Formula  Symmetry  System  Method  Remark  Result
Cd3MgS4 (cadmium magnesium sulfide)  P-43m, cubic  substitutional Dy on the Cd site (Dy_Cd)  ML-r²SCAN with HSE06 band edges  further charges may be stable; 4f levels left out  (+/0) CTL above the VBM 2.65 eV
film of ScAs(100) on As2Se3(010)  -  -  ML-r²SCAN+rVV10 with HSE06 band edges  this method failed a lab check  electron Schottky barrier 0.72 eV
NaTlNiF6  P-31c  -  ML-r²SCAN+U  -  high-frequency dielectric constant 2.40
Y3Ge9Rh2  Immm, orthorhombic  -  ML-r2SCAN  -  plasma frequency 3.34 eV
La3O3(OH)Se  R-3m, rhombohedral  -  ML-r2SCAN  -  hole mass 1.62 m0
GeNbWO5N  Cc, monoclinic  -  ML-r2SCAN  -  average electron effective mass 1.48 m0
intermetallic HoTi2Sn4  I4/mmm, tetragonal  -  ML-r2SCAN  -  bulk modulus K 85 GPa
LaMo5ReSe2S6  P1, triclinic  pair of Re_La and La_Re antisite defects, charge: 0  ML-r2SCAN  -  ΔE for site exchange of a nearby atom pair 5.30 eV
K2LiScCl6 (potassium lithium scandium chloride)  Fm-3m, cubic  -  ML-r²SCAN+rVV10  -  hole mass 1.60 m0
amorphous Sb0.32Te0.68  -  -  ML-r²SCAN+D3  a learned potential made the glass  E_form 0.01 eV/atom
intermetallic Co3Rh3Pd2  P4/mmm, tetragonal  (112) facet  ML-r2SCAN  -  electron work function 4.87 eV
β-Al0.25In0.25Ga1.5O3/β-(InxGa1−x)2O3 (x = 0.125) heterostructure grown on β-Al0.5In0.25Ga1.25O3(010)  -  -  an ML model of a dielectric-dependent hybrid + SOC  this method failed a lab check  valence band offset ΔE_v (positive if lower in β-In0.25Ga1.75O3) 0.05 eV